Approximate values from a learned model (not calculations).

ML-r2SCAN run on Sc2MnAgO4 (space group #187), at 300 K finished: median speed (heat carriers) = 3.7 km/s
ML-r²SCAN+rVV10 run on TlMn2AgSe4 (space group #121), at 300 K finished: median speed (heat carriers) = 1.3 km/s